Estimates for ideal, clean interfaces

formula	method	remark	W_sep [J m-2]
BaHBr(001) [P4/nmm]/PbSe(100) [Fm3̄m]	surrogate r2SCAN+rVV10	-	0.41
V₂AlC(0001) [P6₃/mmc]/CaGeN₂(110) [I4̄2d]	surrogate r2SCAN+rVV10	this method failed a lab check: work of separation	2.99
CrB-type TaB(111)/Mg(0001) interface	surrogate r2SCAN+rVV10	this method has passed no lab check, and failed one on pairs that react	2.54
Ba₃P₄(010) [Fdd2]/Sn₂S₃(001) [Pnma]	surrogate r2SCAN+rVV10	-	0.66
Rh(111) [Fm3̄m]/Li₂Te(110) [Fm3̄m]	surrogate r2SCAN+rVV10	this method failed a lab check: work of separation	1.41
P6/mmm YB2(10-10) on F-43m BAs(110)	surrogate r2SCAN+rVV10	this method failed a lab check: work of separation	2.83
NbN(101̄0) [P6̄m2]/Ag₂F(101̄0) [P3̄m1]	surrogate r2SCAN+rVV10	-	1.55
Nb₂C(201) [Pnma]/K₂Se₃(110) [Cmc2₁]	surrogate r2SCAN+rVV10	this method failed a lab check: work of separation	2.83
V₃Si(100) [Pm3̄n]/BP(100) [F4̄3m]	surrogate r2SCAN+rVV10	this method failed a lab check: work of separation	4.75
P63/mmc MnSb(10-10) on I4/mcm Ta2B(001)	surrogate r2SCAN+rVV10	-	3.09
ThSe(100) [Fm3̄m]/ZrSi(010) [Cmcm]	surrogate r2SCAN+rVV10	-	1.61
WTe₂(001) [Pmn2₁]/PbSe(100) [Fm3̄m]	surrogate r2SCAN+rVV10	this method failed a lab check: work of separation	0.33
CoAl(110) [Pm3̄m]/TaN(100) [Fm3̄m]	surrogate r2SCAN+rVV10	-	2.96
I41md NbP(001) on Pm-3m VRh3(100)	surrogate r2SCAN+rVV10	-	4.7
PdCoO₂(0001) [R3̄m]/VIr₃(111) [Pm3̄m]	surrogate r2SCAN+rVV10	-	5.71
TaP(103) [I4₁md]/LaTe(100) [Fm3̄m]	surrogate r2SCAN+rVV10	-	1.7
C2/m TaSb2(20-1) on P212121 BaSiO3(001)	surrogate r2SCAN+rVV10	this method failed a lab check: work of separation	0.4
C2/m TaTe2(20-1) on P63/mmc Mg(0001)	surrogate r2SCAN+rVV10	-	0.72
CaSnO₃(011̄2) [R3̄]/SrP(101̄0) [P6̄2m]	surrogate r2SCAN+rVV10	-	1.32
YGa₂(101̄1) [P6/mmm]/As₂S₃(010) [P2₁/c]	surrogate r2SCAN+rVV10	this method failed a lab check: work of separation	1.06
I4/mcm Ta2Si(112) on P63/mmc Hf(0001)	surrogate r2SCAN+rVV10	-	4.31
TiC(100) [Fm3̄m]/AgAlSe₂(101) [I4̄2d]	surrogate r2SCAN+rVV10	this method failed a lab check: work of separation	1
C(111) [Fd3̄m]/CaMg₂As₂(0001) [P3̄m1]	surrogate r2SCAN+rVV10	-	1.64
LaPt₂(111) [Fd3̄m]/VIr₃(110) [Pm3̄m]	surrogate r2SCAN+rVV10	-	3.97